Estimates, from a fitted model

Columns: ML-estimated static dielectric constant; ML-estimated band gap [eV]
NbTiAlO<sub>6</sub> (#136) = 34.7 3.31
BaTi<sub>4</sub>Cu<sub>3</sub>O<sub>12</sub> = 119 1.77
Rb<sub>15</sub>Si<sub>2</sub>I<sub>3</sub>O<sub>10</sub> = 7.1 3.48
RbDyNb2O7 = 47.2 3.64
MgTiNb2O8 = 24.9 3.63
Sr<sub>3</sub>TbNb<sub>3</sub>O<sub>12</sub> = 34.7 4.14
Ba<sub>3</sub>O<sub>4</sub> = 20.1 3.10
Eu<sub>2</sub>Ba<sub>2</sub>As<sub>2.6</sub> = 19.1 0.87
Rb3PtCl7 = 5.4 2.03
Sr<sub>2</sub>MgSO<sub>6</sub> = 11.9 6.14
LiZnF<sub>3</sub> = 9.4 7.84
NaLaP<sub>4</sub>O<sub>12</sub> = 7.0 7.76
O<sub>3</sub>YZn = 13.5 3.93
Tl<sub>2</sub>SeI<sub>6</sub> = 15.4 1.22
Cd<sub>0.93</sub>Ca<sub>0.07</sub>As<sub>2</sub> (#98) = 18.3 1.03
Al<sub>4</sub>Si<sub>3</sub> = 24.1 0.95
NiBi<sub>2</sub>C<sub>2</sub>O<sub>8</sub> = 19.9 3.07
Ba11ZnGe5O10 = 17.8 1.22
Bi<sub>2</sub>SO<sub>6</sub> = 36.7 3.32
CeTiNbO<sub>6</sub> = 38.4 2.31
Sr2EuNbO6 = 31.5 3.46
Cs<sub>3</sub>GaGe<sub>2</sub>O<sub>7</sub> = 7.9 4.82
CaW0.92Mo0.08O4 (I41/a) = 10.3 4.69
NaMgVO4 = 8.0 3.49